Surrogate-model predictions for known or invented materials (not first-principles results):

We ran ML-r²SCAN+rVV10 on BaHfN2(001) [P4/nmm] deposited on SnSb2Te4(0001) [R-3m] (remark: this method failed a lab check) and found that its work of separation is 0.48 J/m². We ran ML-r²SCAN with HSE06's shift on amorphous Al29.5Mg7.5B7O43.7N12.3 (remark: a learned potential made the glass; this method failed a lab check) and found that its predicted Tauc gap is 4.89 eV. We ran ML-r2SCAN meta-GGA on amorphous Si28.1Ca5.5Zr5.9O33.8N26.6 (remark: a learned potential made the glass) and found that its static dielectric constant is 9.8. When the interface of strontium hafnate with Ca0.5Pb0.5SnO3 on LaScO3(001) is calculated with an ML model of a dielectric-dependent hybrid + SOC (remark: this method failed a lab check), the electron barrier from the first layer into the second is -1.96 eV. We ran ML-r²SCAN+rVV10 with HSE06 band edges on a Va(Sb) center in hexagonal Ge5Sb2Te8 (in the growth regime where the defect forms most readily) (remark: further charges may be stable) and found that its formation energy with Fermi level in mid gap is -0.71 eV. When Br on S's site in LiBiSBr2 [Cmcm] (in the growth that favours it most) is calculated with ML-r²SCAN with HSE06 band edges (remark: further charges may be stable), the formation energy with Fermi level in mid gap is 0.13 eV. When Cu5LaSi [C2/m] is calculated with ML-r2SCAN meta-GGA, the bulk modulus is 113 GPa. When Sc3Ge4Bi3 [Cmcm] is calculated with ML-r²SCAN+rVV10, the predicted band gap is 0.00 eV. We ran ML-r²SCAN+rVV10 with HSE06 band edges on the NbPd3(001) [I4/mmm]/alumina(100) [C2/m] contact (remark: this method failed a lab check) and found that its electron barrier is 1.83 eV. We ran ML-HSE06 hybrid DFT on C14H14Cl2N2O4 [P-1] and found that its predicted band gap is 3.62 eV. We ran ML-r2SCAN meta-GGA on Ti3SiC2 on Si(001), with segregated B and found that its interface energy is 0.72 J/m². We ran ML-r²SCAN+rVV10 on iron(110) on Ga-terminated Ti2GaC(0001) (211 MAX structure) (remark: this method failed a lab check) and found that its work of separation is 3.85 J/m².